# Learned estimates of DFT results for possibly hypothetical materials (not simulated directly)

[ML-HSE06 + spin-orbit coupling] Ge/Si0.75Ge0.125Sn0.125 heterojunction (substrate: GaAs(001)) (remark: this method failed a lab check): CBM of Si0.75Ge0.125Sn0.125 relative to Ge = -0.32 eV
[ML-HSE06 + spin-orbit coupling] AlAs/SiGe (Ge fraction 0.34375) heterojunction (substrate: Ge(001)) (remark: this method failed a lab check): CBM of Si0.65625Ge0.34375 relative to AlAs = -0.40 eV
[ML-HSE06 + spin-orbit coupling] Zn0.25Cd0.75Se/Hg0.25Cd0.25Mg0.5S0.4375Se0.5625 on Zn0.125Cd0.875Se(001) (remark: this method failed a lab check): CBM of Hg0.25Cd0.25Mg0.5S0.4375Se0.5625 relative to Zn0.25Cd0.75Se = 0.13 eV
[ML-HSE06 + spin-orbit coupling] AlGaN (Al fraction 0.4375)/InAs heterojunction (substrate: AlN(0001)) (remark: this method failed a lab check): CBM of InAs relative to Al0.4375Ga0.5625N = -1.34 eV
[ML-HSE06 + spin-orbit coupling] In0.625Al0.375As0.375P0.625/Al0.5625Ga0.4375As0.6875P0.3125 heterojunction (substrate: GaAs(001)) (remark: this method failed a lab check): CBM of Al0.5625Ga0.4375As0.6875P0.3125 relative to In0.625Al0.375As0.375P0.625 = 0.00 eV
[ML-HSE06 + spin-orbit coupling] CdS0.0625Se0.3125Te0.625/MgTe heterojunction (substrate: CdSe0.6875Te0.3125(110)) (remark: this method failed a lab check): CBM of MgTe relative to CdS0.0625Se0.3125Te0.625 = 1.41 eV
[ML-HSE06 + spin-orbit coupling] AlSb/In0.625Al0.0625Ga0.3125As heterojunction (substrate: InAs(001)) (remark: this method failed a lab check): CBM of In0.625Al0.0625Ga0.3125As relative to AlSb = -1.26 eV
[ML-HSE06 + spin-orbit coupling] InAs0.3125P0.6875/InAs0.625P0.375 on InAs(001) (remark: this method failed a lab check): CBM of InAs0.625P0.375 relative to InAs0.3125P0.6875 = -0.14 eV
[ML-HSE06 + spin-orbit coupling] In0.375Ga0.625As/GaAs0.625Sb0.375 on InP(110) (remark: this method failed a lab check): CBM of GaAs0.625Sb0.375 relative to In0.375Ga0.625As = 0.33 eV
[ML-HSE06 + spin-orbit coupling] In0.125Al0.6875Ga0.1875N/InAlN (In fraction 0.0625) heterojunction (substrate: Al0.1875Ga0.8125N(0001)) (remark: this method failed a lab check): CBM of In0.0625Al0.9375N relative to In0.125Al0.6875Ga0.1875N = 0.62 eV
[ML-HSE06 + spin-orbit coupling] AlGaSb (Al fraction 0.5625)/In0.375Al0.625As0.875Sb0.125 heterojunction (substrate: InP(001)) (remark: this method failed a lab check): CBM of In0.375Al0.625As0.875Sb0.125 relative to Al0.5625Ga0.4375Sb = -0.28 eV
[ML-HSE06 + spin-orbit coupling] InP/In0.5Al0.5As0.75P0.25 heterojunction (substrate: InP(110)) (remark: this method failed a lab check): CBM of In0.5Al0.5As0.75P0.25 relative to InP = 0.27 eV